# Values estimated by a neural network for materials that may not exist

## MgSb2O6 in P-31m, at 300 K
ML-r2SCAN results
lattice thermal conductivity without isotope scattering: 13 W/m·K